Machine-learning estimates for materials that may not exist (not first-principles results):

- monoclinic Fr2FeSeS2 (#12): ML-r2SCAN+rVV10 effective mass (holes) 3.9 mₑ
- MnSn2O5 (P2): ML-r2SCAN+U (remark: without LO-TO splitting) highest phonon wavenumber at q = 0 (without LO–TO splitting) 682 cm⁻¹
- triclinic Sc12Co5Pd2Au5 (#2): ML-r2SCAN, quasi-harmonic to first order α_V/3 at 300 K (r2SCAN) 11.9 ppm/K
- tetragonal Ba2PtO4 (#139): ML-r2SCAN effective mass (holes) 1.72 mₑ
- cubic Ge3N4 (germanium(IV) nitride) (#227), substitutional Si on the Ge site (SiGe): ML-HSE06 (remark: further charges may be stable) (+/0) charge transition level above the VBM 0.03 eV
- orthorhombic YPdC2 (#38): ML-r2SCAN, quasi-harmonic to first order α_V/3 at 300 K (r2SCAN) 8.5 ppm/K
- C4H9N9O5 (P-1): ML-r2SCAN+U (remark: without LO-TO splitting) highest phonon wavenumber at q = 0 (without LO–TO splitting) 3367 cm⁻¹
- La2W3O12 (C2/c): ML-r2SCAN+U predicted energy gap 4.49 eV
- Sc3PdMg8 (R3m): ML-r2SCAN unscreened plasma frequency 3.24 eV
- Ta3InB4S2 (P-6m2), (11-21) surface: an ML model of the study of adsorption in HSE06+D4 (starting from r2SCAN+rVV10's structures) CO adsorption energy (HSE06+D4) -1.77 eV
- tetragonal Sr3In2O6 (#139), Sr interstitial (Sr_{i}): ML-r2SCAN with HSE06 band edges (remark: further charges may be stable) (+/0) charge transition level above the VBM 2.36 eV
- HfZrO4 (001) (P21) [ferroelectric hafnia (100)]/Sb2S3 (100) (Pnma) interface: ML-r2SCAN+rVV10 (remark: this method failed a lab check) W_sep 0.48 J m⁻²
- monoclinic Ba2HgO2BrI (#8): ML-r2SCAN formation energy from the elements -2.10 eV atom⁻¹
- rhombohedral Mg2Cr3VSe8 (#166): ML-r2SCAN and HSE06 ion-clamped dielectric constant 7.64
- InAs/In0.25Al0.5Ga0.25Sb heterojunction, (110) orientation, at the in-plane lattice constant of GaSb: ML-HSE06 + spin-orbit coupling (remark: this method failed a lab check) valence band offset of InAs with respect to In0.25Al0.5Ga0.25Sb -0.53 eV
- monoclinic Cu29Ni3Ge4 (#12): ML-r2SCAN shear modulus μ 51 GPa